# Estimates from a network trained on simulations

Within ML-r2SCAN+rVV10, the tetragonal SrWO4(001)/tetragonal CaHCl(001) interface (remark: this method failed a lab check) is found to have a work of separation of 0.57 J m⁻².
Cc Cu2GeSe3(010) on F-43m ZnTe(100) was studied in ML-r2SCAN+rVV10 (remark: this method failed a lab check), where its work of separation equals 0.56 J m⁻².
the fcc Cu(111)/tetragonal CdSnAs2(110) interface was studied in ML-r2SCAN+rVV10 (remark: this method failed a lab check), where its work of separation equals 1.68 J m⁻².
I-42d CuAlSe2(101) on P-3m1 Sm2O2Se(01-11) was studied in ML-r2SCAN+rVV10 (remark: this method failed a lab check), where its work of separation equals 0.65 J m⁻².
the C15 YPt2(100)/rhombohedral KNdS2(10-14) interface was studied in ML-r2SCAN+rVV10 (remark: this method failed a lab check), where its work of separation equals 1.28 J m⁻².
the hexagonal Mg(0001)/hexagonal GaN(11-20) interface was studied in ML-r2SCAN+rVV10 (remark: this method failed a lab check), where its work of separation equals 1.68 J m⁻².
Within ML-r2SCAN+rVV10, P63/mmc Ti2AlC(0001) on Fm-3m BaF2(110), fit 2 (remark: this method failed a lab check) is found to have a work of separation of 0.88 J m⁻².
the tetragonal Co2B(110)/cubic ScN(100) interface was studied in ML-r2SCAN+rVV10 (remark: this method failed a lab check), where its work of separation equals 2.65 J m⁻².
the rhombohedral Ba3As2O8(0001)/tetragonal Ta2Ni(110) interface, lattice match 4 was studied in ML-r2SCAN+rVV10 (remark: this method failed a lab check), where its work of separation equals 1.90 J m⁻².
the SiC(100) (F-43m)/orthorhombic AgCuS(001) interface was studied in ML-r2SCAN+rVV10 (remark: this method failed a lab check), where its work of separation equals 2.93 J m⁻².
Within ML-r2SCAN+rVV10, the monoclinic ScAl3N4(010) [wurtzite (11-20)]/tetragonal ZnGeP2(110) interface (remark: this method failed a lab check) is found to have a work of separation of 1.35 J m⁻².
Within ML-r2SCAN+rVV10, the cubic RbMnF3(100)/orthorhombic Cr3C2(001) interface (remark: this method failed a lab check) is found to have a work of separation of 1.64 J m⁻².